amorphous Hf0.5Tm0.5O1.07N0.46 on GaN by ML-r2SCAN with hybrid band edges (remark: a learned potential made the glass; this method failed a lab check; 4f levels left out) -> conduction band offset (Hf0.5Tm0.5O1.07N0.46 minus GaN) 1.2 eV